crystal; space group; functional; result
Sr2Y2O5; P-3m1; ML-DFT (r2SCAN); in-plane electron effective mass m*_ab 0.67 mₑ
triclinic C₈H₈Br₂I₂OSTe; P1̄; ML-r²SCAN+rVV10 shifted to the HSE06 gap; η_max of an ideal 0.5 μm thick solar cell (direct transitions only) 12.6 %
orthorhombic magnesium tantalate (MgTa₂O₆); Pbcn; ML-DFT (r2SCAN); vibrational free energy at 600 K -32 meV per atom
triclinic Ag₁₈NiY₄Ba₃K₂; P1; ML-r²SCAN+rVV10; interband contribution to ε_2 at 1.25 eV 23.7